Estimates for ideal, clean interfaces

| crystal | theory | remark | result |
|---|---|---|---|
| ScSe (100) deposited on CdSnAs2 (100) | ML-predicted r2SCAN+rVV10 | this method failed a lab check: work of separation | separation work 0.7 J/m2 |
| Pm-3m TmIn3(100) on P42/mnm Ti2N(111) | ML-predicted r2SCAN+rVV10 | - | separation work 2.9 J/m2 |
| cubic La (100) deposited on Nb3Si (100) | ML-predicted r2SCAN+rVV10 | - | separation work 3.1 J/m2 |
| NaYS2 (10-14) deposited on SrTiO3 (110) | ML-predicted r2SCAN+rVV10 | - | separation work 0.9 J/m2 |
| ZrTe3 (10-1) deposited on CuGaSe2 (110) | ML-predicted r2SCAN+rVV10 | this method failed a lab check: work of separation | separation work 0.5 J/m2 |
| AcH2 (110) deposited on Ta2N (11-2-1) | ML-predicted r2SCAN+rVV10 | - | separation work 1.6 J/m2 |
| SrNbO3 (100) deposited on InSb (110) | ML-predicted r2SCAN+rVV10 | this method failed a lab check: work of separation | separation work 1.2 J/m2 |
| Hf (0001) in contact with CrB-type TaB (101) | ML-predicted r2SCAN+rVV10 | this method has passed no lab check, and failed one on pairs that react | ideal work of separation (W_sep) 4.3 J/m2 |
| Al4CO4 (110) deposited on SrCaSi (100) | ML-predicted r2SCAN+rVV10 | - | separation work 1.7 J/m2 |
| ScB2 (10-11) deposited on SrGeTeO6 (0001) | ML-predicted r2SCAN+rVV10 | this method failed a lab check: work of separation | separation work 0.7 J/m2 |
| HgIn (01-12) deposited on Cu (100) | ML-predicted r2SCAN+rVV10 | - | separation work 2 J/m2 |
| Zr2InN (0001) deposited on Zn (0001) | ML-predicted r2SCAN+rVV10 | - | separation work 3.1 J/m2 |
| CuAu (101) deposited on AgCu2PS4 (010) | ML-predicted r2SCAN+rVV10 | this method failed a lab check: work of separation | separation work 1 J/m2 |
| Cu (110) deposited on CuS2 (110) | ML-predicted r2SCAN+rVV10 | - | separation work 2.1 J/m2 |
| TaC (100) deposited on SrTl (110) | ML-predicted r2SCAN+rVV10 | - | separation work 1.3 J/m2 |
| HfPdSn (110) deposited on CuInO2 (01-12) | ML-predicted r2SCAN+rVV10 | - | separation work 2.3 J/m2 |
| YCuS2 (100) deposited on Ba3P4 (110) | ML-predicted r2SCAN+rVV10 | - | separation work 0.9 J/m2 |
| ZrSi2 (021) deposited on LiBr (110) | ML-predicted r2SCAN+rVV10 | this method failed a lab check: work of separation | separation work 0.3 J/m2 |
| YNi2 (111) deposited on Ti3Al (0001) | ML-predicted r2SCAN+rVV10 | - | separation work 3.3 J/m2 |
| Pd (001) in contact with anti-CdI2-type Ta2C (01−11) | ML-predicted r2SCAN+rVV10 | this method has passed no lab check, and failed one on pairs that react | ideal work of separation (W_sep) 4.3 J/m2 |
| Sm2O2Se (01-11) deposited on LiF (100) | ML-predicted r2SCAN+rVV10 | - | separation work 0.5 J/m2 |
| FeAl3Si2 (100) deposited on Sn (100) | ML-predicted r2SCAN+rVV10 | - | separation work 1.3 J/m2 |
| Y2C3 (110) deposited on FeSn (10-10) | ML-predicted r2SCAN+rVV10 | - | separation work 1.7 J/m2 |
| V2C (010) deposited on Na2S (110) | ML-predicted r2SCAN+rVV10 | this method failed a lab check: work of separation | separation work 1.4 J/m2 |
| Mg2PN3 (100) deposited on FeF2 (101) | ML-predicted r2SCAN+rVV10 | - | separation work 2.1 J/m2 |
| CoPt (101) deposited on MnAs (10-10) | ML-predicted r2SCAN+rVV10 | - | separation work 2.4 J/m2 |
| ZrN (100) deposited on YIr2 (100) | ML-predicted r2SCAN+rVV10 | - | separation work 2.8 J/m2 |
| Ag3Sn (100) deposited on Sc5Si3 (10-10) | ML-predicted r2SCAN+rVV10 | - | separation work 2.4 J/m2 |
| Fm-3m Mg2Ge(110) on Fddd BaAu2P4(001) | ML-predicted r2SCAN+rVV10 | - | separation work 1.4 J/m2 |
| Fm-3m ScSe(100) on P21/m Y2S3(10-1) | ML-predicted r2SCAN+rVV10 | this method failed a lab check: work of separation | separation work 0.7 J/m2 |
| BeO (11-20) deposited on BaMg2Sb2 (10-11) | ML-predicted r2SCAN+rVV10 | - | separation work 0.4 J/m2 |
| Ti2AlC (0001) deposited on MnTe (0001) | ML-predicted r2SCAN+rVV10 | this method failed a lab check: work of separation | separation work 2.3 J/m2 |